# Neural-network predictions for known or invented materials

Formula; Symmetry; Case; Functional; Remark; Result
bilayer VCo4O4F(H2O)2; -; -; ML-r²SCAN+rVV10; this method failed a lab check; work of separation 0.682 J/m²
melt-quenched amorphous Ge10Si18Sb12Te60; -; -; ML-r²SCAN+rVV10; a learned potential made the glass; formation energy 0.03 eV/atom
melt-quenched amorphous (SiO2)0.71(La2O3)0.29; -; -; ML-r²SCAN with HSE06's shift; "a learned potential made the glass; this method failed a lab check"; predicted Tauc gap 6.36 eV
Nb5W5Mo2; P4/mmm; -; ML-DFT-r2SCAN; -; phonon-limited resistivity at 300 K 4.9 μΩ cm
monolayer tungsten diselenide supported on antimony (01-12); -; -; ML-r²SCAN+rVV10 with HSE06 band edges; this method failed a lab check; electron barrier 0.75 eV
LaGa0.75Sc0.25O3/silver tantalate, (001) orientation, at the in-plane lattice constant of Ba0.5Pb0.5Sn0.5Ti0.5O3; -; -; an ML model of a dielectric-dependent hybrid + SOC; this method failed a lab check; hole barrier from the first layer into the second -0.57 eV
orthorhombic Zn2Al2PN5; Pmmn; O in an interstitial position; an ML model of the study of a defect (r²SCAN, against HSE06's band edges); further charges may be stable; defect's formation energy in mid-gap, under the growth that favours it 4.37 eV
RbBa2I5; P21/c; -; ML-r²SCAN+rVV10; -; formation energy -2.03 eV/atom
trigonal In2WO6; P321; interstitial W, defect formation energy minimized over growth conditions; ML-r²SCAN with HSE06 band edges; further charges may be stable; formation energy with Fermi level in mid gap -1.39 eV
tetragonal Ca2YAgTe4; I4/mmm; for T = 300 K; ML-r²SCAN+rVV10; -; isotopically pure lattice thermal conductivity 1.67 W/(m K)
orthorhombic magnesium manganese silicate; Pnma; -; ML-r²SCAN+U; -; shear modulus 64 GPa
Na2LiFeF5; Ima2; -; ML-r²SCAN+U; -; shear modulus 24.5 GPa
rhombohedral SrGa2As2(PO4)6; R-3; -; ML-r²SCAN+U and HSE06; -; electronic permittivity 2.73
a-Fe65Co17Zr13B5; -; -; ML-DFT-r2SCAN; "a learned potential made the glass; the modulus is about 15% above a fully relaxed glass's"; Young's modulus 133 GPa
Co4MnSe8; F-43m; -; ML-DFT-HSE06; -; predicted band gap 0.00 eV
trigonal SrSi8; P-3m1; -; ML-DFT-HSE06; -; predicted band gap 0.04 eV